Machine-learning estimates, not calculations

F4̄3m YPtSb(100)/I4̄2d AgAlTe₂(101)
functional: estimated r2SCAN+rVV10
ideal work of separation: 1.09 J/m²

Cmcm ZrSi(010)/I4/mmm NbGa₃(112)
functional: estimated r2SCAN+rVV10
ideal work of separation: 3.13 J/m²

C2/m Sr₂Ru₃O₁₀(100)/P3̄m1 CaMg₂N₂(101̄1)
functional: estimated r2SCAN+rVV10
remark: this method failed a lab check: work of separation
ideal work of separation: 1.3 J/m²

Pnma TiB(001)/P3̄m1 Sb₂Te(0001)
functional: estimated r2SCAN+rVV10
ideal work of separation: 1.97 J/m²